* In1 Ru2 Y2 in P4/mbm, no. 127: ML-DFT-r2SCAN bulk resistivity at room temperature 67 μΩ·cm
* Pt1 Zr3 in Cmcm, no. 63: ML-r2SCAN, from the Fermi surface average unscreened plasma frequency 2.76 eV
* CsBaZn[B(OH)4]Br4 in I-4, (100) surface: ML-DFT-r2SCAN surface energy 0.21 J/m^2
* Mg6 O8 Pt1 in Pmmm, no. 47: ML-DFT-r2SCAN modulus of elasticity in shear 100 GPa
* R-3m Sb2Te3(0001) on R-3m RbDyS2(11-20): ML-r2SCAN+rVV10 with HSE06 band edges (remark: 4f levels left out) valence band lineup (Sb2Te3 measured from RbDyS2) 0.78 eV
* RhO2/AlN (000-1): ML-DFT-r2SCAN specific interface energy γ_i -4.48 J/m^2
* Mo (110) deposited on YAlO3 (010): ML-r2SCAN+rVV10 with HSE06 band edges electron barrier height 3.52 eV
* amorphous Al0.46B0.27Mg0.14Si0.13OxNy (N/(N+O) = 0.55): ML-r2SCAN with HSE06's shift (remark: a learned potential made the glass; this method failed a lab check) estimated optical gap E_opt from Tauc extrapolation 4.65 eV
* Dy2 Mn1 O7 Sb1 in Imma, no. 74: ML-r2SCAN+U (remark: 4f levels left out) estimated E_gap 0.59 eV
* amorphous Zr90Bi10 oxide: ML-DFT-r2SCAN (remark: a learned potential made the glass) static dielectric constant 24.8
* Ni3Cr on amorphous SiO2: ML-DFT-r2SCAN (remark: a learned potential made the glass; this method failed a lab check) EWF 4.34 eV
* amorphous Sn0.59Ga0.24Zn0.17O1.71: ML-DFT-r2SCAN (remark: a learned potential made the glass) static dielectric constant 14.0
* Ba1 Cu1 S2 in Pmc21, no. 26: ML-DFT-r2SCAN average LTC at 300 K excluding isotope scattering, from r2SCAN Boltzmann transport calculations 1.39 W m⁻¹ K⁻¹
* Cu1 Nd2 Ru2 in Immm, no. 71: ML-DFT-r2SCAN modulus of elasticity in shear 27.9 GPa
* Pd1 Pt1 Sb4 in P2/m, no. 10: ML-r2SCAN+rVV10 plasma frequency 4.21 eV
* Sc3RuC4/diamond (111): ML-r2SCAN with HSE06 band edges (remark: this method failed a lab check) electron barrier height 4.28 eV
* InP (110) covered by CaMoO4 (001): ML-r2SCAN+rVV10 (remark: this method failed a lab check) work of interfacial separation 0.46 J/m^2
* Eu7Er8VTe16 in R-3m, neutral Te vacancy, Te-rich: ML-DFT-r2SCAN defect formation energy 4.40 eV
* a-SiO2/a-HfO2 interface with Y–B oxide interlayer (cation ratio 75:25): ML-DFT-r2SCAN (remark: a learned potential made the glass; this method failed a lab check; the HfO2 is largely crystalline) V_t shift -0.312 V
* GaSe (0001) (P63/mmc)/LaGaO3 (110) heterointerface: ML-r2SCAN+rVV10 with HSE06 band edges valence band lineup (GaSe measured from LaGaO3) 1.68 eV
* amorphous La71Si24W5: ML-DFT-r2SCAN (remark: a learned potential made the glass) material density 6.23 g/cm3
* Zr4Zn3In in P4/mmm: ML-DFT-r2SCAN estimated E_gap 0.00 eV
* Cr1 Ir3(10-11) surface in P63/mmc, no. 194: ML-DFT-r2SCAN work function Φ 4.79 eV
* amorphous Zn0.61Si0.24Ge0.15O1.39: ML-r2SCAN+rVV10 (remark: a learned potential made the glass) material density 4.43 g/cm3
* Li2CaCdSb2 in Pmc21: ML-DFT-r2SCAN estimated E_gap 0.78 eV
* F5 Lu1 O3 Se1 Tl2 in P21/m, no. 11: ML-DFT-HSE06 (remark: without LO-TO splitting) ω_max(Γ) 885 cm⁻¹
* In3 La2 Te6 Y1 in C2/m, no. 12: ML-r2SCAN+rVV10 modulus of elasticity in shear 18.8 GPa
* amorphous B48Hf9W43: ML-DFT-r2SCAN (remark: a learned potential made the glass) ΔE_f -0.09 eV/atom
* monolayer WSe2 contacted by 1T-TaSe2: ML-r2SCAN+rVV10 unrelaxed W_sep 0.30 J/m^2
* Zr7Ta2AgSb3As2 in P63/mcm: ML-DFT-r2SCAN E_form -0.74 eV/atom
* Cu1 Na2 Nb1 S4 in P-42m, no. 111: ML-DFT-HSE06 estimated E_gap 3.10 eV
* Al3 S4 in I4/mmm, no. 139: ML-DFT-r2SCAN plasma frequency 3.92 eV